These calculated values have been blurred a little, so none is exact

approximate HSE06 run on rutile SnO2 [P42/mnm], 1NN complex of one H atom in an interstitial position with Sb occupying one Sn site finished: binding energy, neutral complex from neutral partners = -0.17 eV
approximate HSE06 run on wurtzite AlN, Y occupying one Al site as a nearest neighbour of Ga on the Al sublattice (remark: at or just beyond a band edge in HSE06) finished: 0/-1 thermodynamic level below the CBM = -0.03 eV
approximate HSE06 run on h-BN [P63/mmc], Mg occupying one B site and Mg at a site normally held by B side by side (remark: Mg_B–Mg_B can rearrange into a lower defect) finished: thermodynamic 0/-2 level above the valence band = 3.47 eV
approximate HSE06 run on 4H-SiC [P63mc], oxygen replacing a carbon atom beside nitrogen on the carbon site finished: complex binding energy, N_C(+1) + O_C(+1) → N_C–O_C(+2) = -0.52 eV
approximate HSE06 run on monoclinic ZrO2 [P21/c], substitutional germanium on the zirconium sublattice paired with substitutional lanthanum on the zirconium sublattice finished: thermodynamic charge transition level (-1/-3) from the valence band = 4.01 eV
approximate HSE06 run on β-Si3N4, Ge substituting for Si paired with Mg substituting for Si (remark: the host may rearrange around Ge_Si–Mg_Si(+1)) finished: E_C − ε(+1/0) = 6.12 eV
approximate HSE06 run on zinc-blende SiGe [F-43m], fluorine interstitial paired with interstitial oxygen, an ordered alloy (remark: F_i(+1) can rearrange into a lower defect; F_i can rearrange into a lower defect) finished: complex binding energy for total charge +1 = 0.7 eV
approximate HSE06 run on diamond-cubic Ge, C-on-Ge substitution directly beside P substituting for Ge finished: +1/0 charge-state transition energy above the VBM = -0.05 eV
approximate HSE06 run on zinc-blende GaAs [F-43m], nearest-neighbor pair of Si on the As site and a B atom occupying a Ga site (remark: B_Ga–Si_As(-1) can rearrange into a lower defect) finished: binding energy (positive if they attract) (Fermi level at mid-gap) = 0.14 eV
approximate HSE06 run on α-quartz SiO2, nearest-neighbour pair of Mg occupying one Si site and Mg at a site normally held by Si (remark: Mg_Si–Mg_Si can rearrange into a lower defect; the host may rearrange around Mg_Si(0)) finished: binding energy of the complex formed via Mg_Si(0) + Mg_Si(0) → Mg_Si–Mg_Si(0) = 4 eV
approximate HSE06 run on bixbyite In2O3, F_O substitutional defect immediately neighbouring substitutional C on the O site (remark: C_O–F_O(+7) may not be converged; C_O(+6) may not be converged) finished: charge-conserving binding energy for C_O(+6) + F_O(+1) → C_O–F_O(+7) = -1.61 eV
approximate HSE06 run on HfZrO4 [Pc], complex of yttrium on the zirconium site and an oxygen vacancy, an ordered alloy finished: binding energy with the Fermi level at mid-gap = 0.74 eV
approximate r2SCAN run on zinc-blende BAs, -2 state of C on interstitial sites finished: activation energy for migration (at least along [0 0 1]) = 1.52 eV
approximate HSE06 run on wurtzite GaN, carbon on the gallium site paired with a silicon atom occupying a gallium site finished: binding energy at E_F = the valence band's top = 0.25 eV
approximate HSE06 run on anatase TiO2, complex of the Ti monovacancy and a single O vacancy at nearest-neighbour separation (remark: the host may rearrange around v_O–v_Ti(0); the host may rearrange around v_Ti(0)) finished: binding energy of the neutral pair = 4.51 eV
approximate HSE06 run on cubic diamond (C), complex of beryllium on the carbon site and phosphorus substituting for carbon finished: binding energy (positive if they attract) (between neutral defects) = 5.68 eV